These notes report only estimates from a machine-learned model of what the named methods would give, not calculations or measurements. Some random noise has been added.

For the Ta interstitial and one Al atom in place of a host Si atom in adjacent positions in the SiGe (F-43m) lattice (remark: all defects neutral), the pairwise binding energy expected from surrogate HSE06 is 1.5 eV.
With the surrogate HSE06 functional, the binding energy (separated minus paired, all defects neutral) for the nearest-neighbour pair of the W_i defect and substitutional Fe on the Ge site in SiGe, ordered as zinc blende (the real alloy is random) works out to about 1.94 eV.
We report the surrogate HSE06 overall cluster binding energy (all species neutral, positive when more stable than the fully separated parts) for a vacancy decorated with two N and two As on adjacent substitutional sites in germanium as 6.5 eV.
The defect-defect binding energy obtained with surrogate HSE06 for a defect pair in silicon with a single Sb atom replacing Si next to Ge on the Si sublattice (remark: all defects neutral) is about 0.33 eV.
In this work, the neutral-interstitial binding energy for the Al interstitial held at a cluster of three N substituted next to a vacancy in Si (Fd-3m) at the surrogate HSE06 level is 2.71 eV.
Method: surrogate HSE06; property: neutral-pair binding energy (positive when the pair is more stable than its separate neutral parts); structure: Sb on the Ge sublattice as a nearest neighbour of Zr on a host lattice site in Ge (Fd-3m); value: 1.48 eV.
The surrogate HSE06 pair stabilization energy (energy saved by combining two neutral defects into a neutral complex) for C occupying one Ge site and the La_Si substitutional defect side by side in SiGe, ordered as zinc blende (the real alloy is random) is 1.48 eV.
As for a pair of adjacent defects in Si comprising Ca substituting for Si and one Mn atom in an interstitial position, the defect-pair binding energy (all species neutral, positive for attraction) with surrogate HSE06 comes out at 1.8 eV.
The entry for a dopant-vacancy complex of composition N2V in silicon with an interstitial Mn atom attached records the surrogate HSE06 capture energy (drop in energy on adding one neutral interstitial to the neutral cluster) as 1.8 eV.
The surrogate HSE06 number for the capture energy (drop in energy on adding one neutral interstitial to the neutral cluster) of an extra Pt atom between lattice sites bound to a vacancy with one S on neighbouring lattice sites in Ge is 3.5 eV.
The predicted binding energy for one Pd atom in place of a host Si atom immediately neighbouring the Br-on-Si substitution in silicon (remark: all defects neutral), using surrogate HSE06, is 2.31 eV.
For the defect-pair binding energy for C on the Si sublattice paired with substitutional Zr on the Ge site at nearest-neighbour distance in SiGe (remark: all defects neutral), the surrogate HSE06 value is about 1.6 eV.
Modelling the nearest-neighbour configuration of Sn substituting for Ge and the B_i defect in Ge (Fd-3m) with surrogate HSE06, one finds that the neutral-state binding energy is 0.3 eV.
Surrogate HSE06 neutral complex binding energy for substitutional Re on the Si site directly beside a single Fe atom replacing Ge in SiGe, ordered as zinc blende (the real alloy is random): about 1.40 eV.
In surrogate HSE06, the binding energy (separated minus paired, all defects neutral) associated with the Nb-on-Si substitution next to one Nb atom in place of a host Ge atom in SiGe, ordered as zinc blende (the real alloy is random) is 0.9 eV.
Surrogate HSE06 puts the total vacancy-dopant binding energy for a complex of one vacancy and one P and two Zn on adjoining lattice sites in germanium (remark: all defects neutral) at 3.31 eV.
Here the pairing energy (isolated neutral defects minus neutral pair, positive if bound) for one Cd atom in place of a host Ge atom directly beside Ba at a site normally held by Si in SiGe is given by surrogate HSE06 as 1.6 eV.
